Provenance: each value below was estimated by a machine-learned model emulating the named method, and none was calculated or measured. Some random noise has been added.

The ML-HSE06 prediction for the defect-defect binding energy of the nearest-neighbour configuration of a single N atom replacing As and P substituting for B in zinc-blende BAs (remark: all defects neutral) is 2.2 eV.
Evaluating the neutral-state binding energy for WS2 (P63/mmc) with Mn at an interstitial site sitting right next to As on the S sublattice with ML-HSE06 gives 1.8 eV.
Applied to a pair of adjacent defects in bulk hexagonal BN comprising the Se-on-N substitution and one Cr atom in an interstitial position, ML-HSE06 gives the pair binding energy (neutral charge states, negative if unbound) as about 0.6 eV.
When the 1NN complex of interstitial Al with substitutional Ti on the Ga site in InGaZnO4 is treated with ML-HSE06, the neutral-pair binding energy (positive when the pair is more stable than its separate neutral parts) is -1.0 eV.
For bulk 2H-WS2 with Cd substituting for W sitting right next to F substituting for S, the ML-HSE06 defect binding energy (pair and separate parts all uncharged, positive means bound) is about 1.97 eV.
When CaF2 containing an empty Ca lattice site and substitutional Na on the Ca site as nearest neighbours is treated with ML-HSE06, the association energy (energy released on pairing, with all species neutral) is about 0.1 eV.
